trigonal In1 Np1 O6 Rh1 [#163] by ML-r2SCAN -> valence-band hole effective mass 4.9 m₀
monoclinic As5 P15 V12 [#8] by ML-r2SCAN -> rigidity modulus 114 GPa
triclinic C21H44LiP3Si2 [#1] by ML-r2SCAN+rVV10 -> electron effective mass 2.19 m₀
InxGa1−xAs (x = 0.125)/In0.3125Al0.0625Ga0.625As0.75P0.25 interface (substrate: GaAs0.5625Sb0.4375(110)) by ML-HSE06 with spin–orbit coupling (remark: this method failed a lab check) -> hole barrier from In0.125Ga0.875As into In0.3125Al0.0625Ga0.625As0.75P0.25 0.14 eV
orthorhombic As2 Ga1 Li3 [#72] by ML-GW (G₀W₀@r2SCAN) -> estimated bandgap 1.54 eV
monoclinic Al7 B1 N8 [#8], B-on-Al antisite defect by ML-HSE06 (remark: further charges may be stable) -> donor level (+/0) above E_v 0.81 eV
trigonal Au1 Ba2 Ga1 Y2 [#162] by ML-r2SCAN -> bulk modulus B 28.7 GPa
bilayer GaGeTe by ML-r2SCAN+rVV10 (remark: this method failed a lab check) -> work of adhesion 0.251 J m⁻²